Estimates for ideal, clean interfaces

According to ML-predicted r2SCAN+rVV10, R-3c Zr3O(0001) on I4/mcm Mo5Si3(110) has an ideal work of separation of 4.14 J/m2. According to ML-predicted r2SCAN+rVV10, Pd3Sn(100)/TiSi2(010) [Cmcm] has an ideal work of separation of 4.17 J/m2. At the ML-predicted r2SCAN+rVV10 level, Fm-3m NaF(100) on P-4m2 CdZnTe2(100) [zincblende (110)] shows an ideal work of separation of 0.2 J/m2. At the ML-predicted r2SCAN+rVV10 level, Nb3Te4(10-10)/ZrMo2(100) shows an ideal work of separation of 2.41 J/m2.